Machine-learning estimates, not calculations

- rutile SnO2 (space group P42/mnm), Ga at a site normally held by Sn as a nearest neighbour of an extra Na atom between lattice sites: ML-predicted HSE06 (remark: shallow levels aren't counted) transition level above valence band (+1/0) 0.32 eV
- quartz-type GeO2, Fe on Ge's site next to interstitial H: surrogate HSE06 binding energy (positive if they attract) (between neutral defects) 3.46 eV
- Ge-I, complex formed by vanadium in an interstitial position and a substitutional S impurity: estimated DFT-HSE06 (remark: shallow levels aren't counted) E(+1/0) - E_VBM 0.6 eV
- monoclinic HfO2, complex of Li replacing a Hf atom and Zr replacing a Hf atom: surrogate HSE06 (remark: shallow levels aren't counted) transition level above valence band (-1/-3) 1.73 eV
- hafnon (HfSiO4), In on Si's site next to Sn on Si's site: ML-predicted HSE06 association energy for In_Si(+1) + Sn_Si(0) → In_Si–Sn_Si(+1) 0.12 eV
- bixbyite Y2O3, extra Co atom between lattice sites and an interstitial O atom on neighbouring sites: ML-estimated HSE06 neutral binding energy 4.05 eV
- LiTaO3 (space group R3c), S migration by the interstitial mechanism, rhombohedral, charge -2: ML-predicted HSE06 activation energy for migration 1.21 eV
- quartz (SiO2) (space group P3221), Ge on Si's site next to Zn on Si's site: estimated HSE06 binding energy (Fermi level at mid-gap) 0.06 eV